Estimated by a model fitted to DFT

- Ce(111) on NiSi(011) (MnP structure): ML-r2SCAN+rVV10 (remark: this method has passed no lab check, and failed one on pairs that react) ideal work of separation 3.34 J/m²
- hexagonal MoC(11-20)/hexagonal WB2(10-12): ML-r2SCAN+rVV10 ideal work of separation 3.54 J/m²
- loellingite FeAs2(001)/scheelite-type CaWO4(101): ML-r2SCAN+rVV10 ideal work of separation 0.69 J/m²
- I4/mmm Mn3Ga(001) on Fd-3m LiZn(100): ML-r2SCAN+rVV10 ideal work of separation 2.21 J/m²